- tetragonal Co₂Pt₃Zn (P4/mmm): ML-DFT (r2SCAN) interband contribution to ε2 at 2 eV 24
- hexagonal MoP₂ (molybdenum diphosphide) (P6₃/mmc): ML-DFT (r2SCAN) interband contribution to ε2 at 2 eV 14